Estimates, from a fitted model

For each compound: ML-estimated atomic volume Ω [Å³]; ML-estimated Debye temperature [K]; ML-estimated bulk modulus B [GPa]; ML-estimated heat conductivity [W/(cm K)]; ML-estimated highest phonon frequency [THz]
PtErTe2 | 26 170 65 0.0500 4.96
WPb3SBr10 | 31 120 19.5 0.00388 9.69
Cd3SmP3O12 | 12.5 400 102 0.0167 32.8
As2Si3S9 | 24 220 14.1 0.0250 17.8
PbHfO4 | 12.5 350 177 0.063 21.2
Mg2H16Se5N2O6 | 11.9 290 21.7 0.0120 87.4
TlH2C3Se0.8S0.2 | 15.2 170 15.6 0.0165 92.2
SbH24C14O5 | 9.4 290 9.8 0.0266 102
WRhFeO6 | 10.7 470 217 0.061 24.7
Cr2S2F3 | 14.8 360 45.2 0.0280 16.8
ZnTe2H12O12 | 9.6 330 28.2 0.0098 85.9
Ni6K2O7 | 12.9 360 76 0.067 19.1
Ca3Gd2Si3O12 | 12.5 530 127 0.0315 28.4
GaHBrN | 17.0 260 31.2 0.0397 71.5
CsDySe3Hg | 31 150 28.4 0.0058 6.55
Cu3TeCaO7 | 11.6 420 108 0.0298 21.7
Bi6Se13Zn4 | 26 180 38.7 0.0080 6.15
FeIn2NaCs2F12 | 16.5 270 38.9 0.0142 17.2
AgPrO2 | 18.5 250 97 0.0437 17.1
VNa3Te2O2 | 24 190 22.2 0.0118 23.5
BiInDy | 28 170 54 0.117 4.25
ZrSeO | 16.8 360 125 0.0491 16.1
Pd5Cu | 14.4 290 180 0.74 6.81
BaMg2N2O8 (R-3, #148) | 12.1 390 52 0.0202 40.3
Tl2TeSe3 | 30 130 21.3 0.00438 6.32
CaZnAs2 | 21 300 59 0.0160 7.52
OH3C4IFNb2 | 14.7 230 19.5 0.0282 91.0
SmCrTaF | 17.6 280 106 0.0407 10.5
AuLuSb (P63/mmc, #194) | 23 200 84 0.0203 4.78
RbPH3NO3 | 12.7 290 22.2 0.0087 80.8
Ru2Sn2Ce | 21 230 109 0.137 7.37
LiNdSe2O8 | 13.1 370 74 0.0228 27.8